Task: estimate the ML-DFT-r2SCAN result for the (21-30) surface of YGa3O6 (P63/mmc).
Answer: VBM depth below vacuum 6.28 eV

Task: estimate the ML-HSE06 with spin–orbit coupling result for the Al₀.₇₅Ga₀.₂₅As₀.₄₃₇₅P₀.₅₆₂₅–Al₀.₅In₀.₅P heterointerface on a (001) GaAs substrate (remark: this method failed a lab check).
Answer: band offset VBM(Al₀.₇₅Ga₀.₂₅As₀.₄₃₇₅P₀.₅₆₂₅) − VBM(In₀.₅Al₀.₅P) 0.18 eV